Estimated by a model fitted to DFT

We ran estimated r2SCAN on Al interstitial in charge state +1 in wurtzite ZnO and found that its activation energy for migration is 1.08 eV.
We ran surrogate r2SCAN on interstitial C diffusion in MgO (Fm-3m) (rock-salt, charge -2) and found that its migration barrier is 2.1 eV.
When Co substituting Si and migrating via a Si vacancy [0] in SiC (3C) is calculated with ML-estimated HSE06, the hopping barrier for long-range diffusion is 4.62 eV.
We ran surrogate r2SCAN on N migration by the vacancy mechanism in TiSi2 (Fddd) (C54, on Si's site, paired with a vacancy of Si) and found that its migration enthalpy is 1.3 eV.